Machine-learning estimates, not calculations

Task: estimate the surrogate HSE06 result for an aluminum atom occupying a hafnium site paired with a missing hafnium atom in HfO2 [Pca21].
Answer: binding energy (positive if they attract) (Al_Hf(-1) + v_Hf(-2) → Al_Hf–v_Hf(-3)) 0.48 eV